Crystal, Symmetry, System, Method, Remark, Result
SrCl2 (110)/TiO2 (100) [P42/mnm], -, -, ML-r2SCAN+rVV10 with HSE06 band edges, -, Ev(film) - Ev(substrate) 0.2 eV
C9H16B10N2, P-1, interstitial H, ML-HSE06 hybrid DFT, further charges may be stable, (1−/0) level relative to the valence band maximum 3.2 eV
praseodymium technetium silicide PrTc4Si2, "Cmmm, No. 65", -, ML-r2SCAN meta-GGA, -, ΔHf -0.5 eV/atom
Ca16Ga2Ge3P8, "P63/mmc, No. 194", -, ML-r2SCAN+rVV10, -, mean linear CTE at 300 K 13 ppm/K
Cs9TlCo4Cl18, R3m, -, ML-r2SCAN+U+rVV10, -, effective mass of holes 21 mₑ
HfC on top of AlAs (001), -, -, ML-r2SCAN meta-GGA, -, γ_int 1.1 J m⁻²
Mn-Ru-Ir compound Mn2RuIr9, "P4/mmm, No. 123", -, ML-r2SCAN meta-GGA, -, ΔHf -0.2 eV/atom
"non-crystalline SiBBaON (22 at.% Si, 12.5 at.% B, 8.6 at.% Ba, 27.9 at.% O and 29 at.% N)", -, -, ML-r2SCAN meta-GGA, a learned potential made the glass, static relative permittivity 8
lithiophosphate-type Li3PO4 (110)/Ni (001) interface, -, -, ML-r2SCAN+rVV10 with HSE06 band edges, -, electron barrier height 4.4 eV
TiSe2 (0001)/TmN (100), -, -, ML-r2SCAN+rVV10 with HSE06 band edges, this method failed a lab check; 4f levels left out, electron barrier height 0.7 eV
Bi (01-12)/CrSBr (001), -, -, ML-r2SCAN+rVV10 with HSE06 band edges, this method failed a lab check, electron barrier height 0.2 eV
Ba3MnPb2F12, P-3m1, -, ML-r2SCAN+U+rVV10, -, average electron effective mass 1.0 mₑ
MgMn9Al11Fe2Ni, "Cmm2, No. 35", -, ML-r2SCAN meta-GGA, -, shear elastic modulus 73 GPa
ordered FeSb0.5As1.5, "Pm, No. 6", "As interstitial migration, path: the easiest", ML-r2SCAN on a learned potential's paths, -, E_mig 0.5 eV
Sc6TiVSi16O42(O2)3, "P1, No. 1", -, ML-r2SCAN+rVV10, -, ΔHf -3.1 eV/atom
"Ca (100) grown on NaF (100), lattice match 2", -, -, ML-r2SCAN+rVV10, this method failed a lab check, interface separation energy 0.2 J m⁻²
U2WS3O18, "P-1, No. 2", -, ML-HSE06 hybrid DFT, -, predicted band gap 3.9 eV
GdAg3Cl6, C2, (30-1) surface, ML-r2SCAN+rVV10, -, surface energy per unit area 0.3 J m⁻²
Y13Zn3Si5C2, "P-3m1, No. 164", "Y interstitial migration, path: the easiest", ML-r2SCAN on a learned potential's paths, -, E_mig 0.9 eV
"non-crystalline germanium strontium magnesium oxide (Sr/(Ge+Sr+Mg) = 0.46, Mg/(Ge+Sr+Mg) = 0.05)", -, -, ML-HSE06 hybrid DFT, a learned potential made the glass, predicted Eg including tail states 4.7 eV
BaZn(CO3)F2, P63/m, "(10-11) surface, from the bulk band edges", ML-HSE06 hybrid DFT, -, valence band maximum below the vacuum level 7.9 eV
Ga7BN8, Cm, (021) surface, ML-r2SCAN meta-GGA, -, surface energy per unit area 1.6 J m⁻²
Mn3IrSi, P1, (001) surface, ML-r2SCAN meta-GGA, -, workfunction 4.3 eV
Mg6Sn4Bi6RuRh, Pnma, -, ML-r2SCAN meta-GGA, -, bulk modulus K 53 GPa